These calculated values have been blurred a little, so none is exact

N on Se's site next to a vacancy of W in 2H-WSe2 (space group P63/mmc) was studied in approximate HSE, where its (2−/3−) triple acceptor level above the valence band equals 0.85 eV.
Within approximate HSE, a complex of Al on the Ga site and Al on the Ga site in GaN is found to have a binding energy for E$_{F}$ = E$_{v}$ + E$_{g}$/2 (energy cost of separating the pair) of 0.05 eV.
Within approximate HSE, a complex of C on the B site and H at an interstitial site in c-BN is found to have a binding energy for (C$_{\mathrm{B}}$–H$_{\mathrm{i}}$)$^{2-}$ from C$_{\mathrm{B}}^{-}$ + H$_{\mathrm{i}}^{-}$ (energy cost of separating the pair) of 2.53 eV.
A complex of Lu on the Hf site and Ta on the Hf site in monoclinic HfO$_{2}$ (space group P2$_{1}$/c) was studied in approximate HSE, where its (−/2−) double acceptor level above the valence band equals 5.52 eV.
Al on Si's site next to Mg on Si's site in α-quartz SiO2 (space group P3221) was studied in approximate HSE (remark: the host may rearrange around Al_Si–Mg_Si(0); the host may rearrange around Mg_Si(0)), where its binding energy for (Al$_{\mathrm{Si}}$–Mg$_{\mathrm{Si}}$)$^{0}$ from Al$_{\mathrm{Si}}^{0}$ + Mg$_{\mathrm{Si}}^{0}$ (energy cost of separating the pair) equals 2.06 eV.
Al on Sc's site next to a vacancy of O in cubic Sc2O3 (space group Ia-3) was studied in approximate HSE, where its binding energy for E$_{F}$ = E$_{v}$ + E$_{g}$/2 (energy cost of separating the pair) equals 0.35 eV.
A complex of C on the S site and N on the S site in 2H-MoS$_{2}$ (space group P6$_{3}$/mmc) was studied in approximate HSE, where its binding energy for (C$_{\mathrm{S}}$–N$_{\mathrm{S}}$)$^{-}$ from C$_{\mathrm{S}}^{0}$ + N$_{\mathrm{S}}^{-}$ (energy cost of separating the pair) equals 0.88 eV.
A complex of Al on the Si site and antisite N on the O sublattice in sinoite (N$_{2}$OSi$_{2}$) was studied in approximate HSE, where its (0/−) acceptor level above the valence band equals 1.64 eV.